Machine-learning estimates, not calculations

According to ML-r²SCAN+rVV10, inverse perovskite Ti3InN(110)/cubic pyrochlore Ca2Nb2O7(110) (remark: this method failed a lab check: work of separation) has an interface separation energy of 2.2 J m⁻².